Formula & Space group & Case & Functional & Remark & Result \\
\hline
Pd5B2/GaAs(110) & - & - & ML-r2SCAN with HSE06 band edges & this method failed a lab check & n-type barrier height 0.68 eV \\
BrAcSe & Pnma & - & ML-r²SCAN & - & rigidity modulus 22.4 GPa \\
molybdenum sulfide selenide (MoSeS) & R3m & At-for-S substitution & ML-r2SCAN+rVV10 with HSE06 band edges & further charges may be stable & (+1/0) defect level above the top of the valence band 1.05 eV \\
Rb6BeHg2H12 & Pnma & - & ML-HSE & - & estimated band gap Eg 4.05 eV \\
Ba9Ti8Al3 & R-3 & - & ML-r²SCAN & - & unscreened plasma frequency 1.22 eV \\
Ti6Mo3C8O2 & C2/m & (20-3) surface & ML-r²SCAN & - & electron work function 3.92 eV \\
Ag2CdSnS4 & R-3m & Va_{Ag} migration, ion charge: 1, path: the easiest & ML-HSE06 on a learned potential's paths & - & activation energy for migration 0.32 eV \\
La3Ta22Ti8Zn9Pt6 & P6/mmm & - & ML-r²SCAN & - & unscreened plasma frequency 2.24 eV \\